BaBiPtO₆ (space group P312, #149), neutral O monovacancy (V_O), oxygen-rich environment | ML-r2SCAN meta-GGA | change of net moment: -0.07 μB
MnScTiO5 (space group Pnma), neutral Ti vacancy, Ti-rich | ML-r2SCAN meta-GGA | change of net moment: 0.93 μB
Ba₅ScTi₄O₁₅ (space group Cm, #8), neutral Ba monovacancy (V_Ba), barium-rich environment | ML-r2SCAN meta-GGA | change of net moment: -0.22 μB
Rh₈Ir₅Si₄ (space group Cmmm, #65), neutral Rh monovacancy (V_Rh), rhodium-rich environment | ML-r2SCAN meta-GGA | change of net moment: 0.00 μB